Surrogate-model predictions

Formula & Method & Remark & Work of separation [J m-2] \\
\hline
P63/mcm Ti5Si3(10-10) on Pm-3m CsCl(110) & estimated r2SCAN+rVV10 & this method failed a lab check: work of separation & 0.79 \\